Estimates, from a fitted model

Columns: ML-estimated band gap [eV]; ML-estimated point of fusion [K]; ML-estimated volume per atom [Å³ per atom]; ML-estimated highest optical mode frequency [cm⁻¹]
I-43m Rb3AsO4 | 4.8, 1200, 19.80, 800
R-3m TlCrTe2 | 0.08, 1100, 27.6, 200
Fm-3m Cs2WO4.64Cl1.36 | 4.4, 890, 23.2, 990
WNa2P2O9 | 3.6, 1000, 13.01, 1200
WZrS4 | 1.0, 1600, 20.0, 400
Pb0.9Pd0.1O2 | 1.7, 1300, 13.68, 680
Tl2SnAs1.7P0.3Se6 | 1.2, 660, 28.2, 330
K1.97Rb0.03VCuSe4 | 1.4, 1000, 27.6, 360
YAgMo2O8 | 3.0, 1300, 13.28, 890
Nb1.92Ta0.08NiPb3O9 | 2.8, 1600, 13.22, 800
Ama2 Rb0.8Na0.2EuAsS4 | 1.6, 980, 26.3, 420
Mn2CdS3 | 2.9, 1500, 22.0, 320
K3P5O13.75S0.25 | 6.6, 920, 14.82, 1300
P-3m1 Mo2AlRbO8 | 4.2, 1300, 16.72, 1000
IrCuCe2O6 | 0.59, 1800, 12.50, 640
Cu2CsB3O7 | 2.7, 1200, 13.42, 1400